At the ML-r²SCAN+rVV10 level, monolayer ZrNCl on Ag(111) shows an ideal work of separation (unrelaxed) of 0.4 J/m^2.

At the ML-r²SCAN level, Co3 Fe7 In2 Sc8 in C2/m shows an estimated energy band gap of 0.0 eV.

According to ML-r²SCAN, Ca1 Ge1 In2 K4 S4 Te4 in P4̄2m has an elastic shear modulus of 12 GPa.

At the ML model of a dielectric-dependent hybrid with spin–orbit coupling level, a KTa₀.₇₅Sb₀.₂₅O₃/CaSnO₃ heterostructure (substrate: SrTiO₃(001)) (remark: this method failed a lab check) shows a band offset VBM(KTa₀.₇₅Sb₀.₂₅O₃) − VBM(CaSnO₃) of 0.3 eV.

At the ML-r²SCAN level, non-crystalline Si-Ti-O-N (cation ratio Si:Ti = 74:26, N/(N+O) = 0.07) (remark: a learned potential made the glass) shows an estimated bandgap with tail states of 2.7 eV.

According to an ML model of the bands' velocities (r²SCAN, with PBEsol's spin-orbit correction), Ga7 In1 Ir35 Nb21 in Im3̄m has a plasma energy ħω_p (r2SCAN) of 2.9 eV.

According to ML-r²SCAN, Mg2VF6 in P42/mnm has an estimated energy band gap of 2.2 eV.

According to ML-r²SCAN, ThSn in Cmcm has a formation energy per atom of -0.6 eV/atom.

At the ML-r²SCAN with hybrid band edges level, single-layer WS₂ covered by a-Nd₂Sn₂O₇ (remark: a learned potential made the glass; this method failed a lab check; 4f levels left out) shows a band offset CBM(Nd₂Sn₂O₇) − CBM(WS₂) of 0.8 eV.

At the ML-r²SCAN level, non-crystalline Ba₀.₅₃Al₀.₄₇Ox (remark: a learned potential made the glass) shows a low-frequency dielectric constant of 13.

At the ML-r²SCAN with HSE06 band edges level, a Sb vacancy in Al2 Fe1 Sb3 in P3m1 (in the growth that favours it most) (remark: further charges may be stable) shows a formation energy ΔE_f with the Fermi level at the center of the bandgap of 2.4 eV.

According to ML-HSE06, on the structure from r²SCAN, Hf1 O6 Sn2 in P4₂/mnm has a HSE06 electronic dielectric constant of 3.9.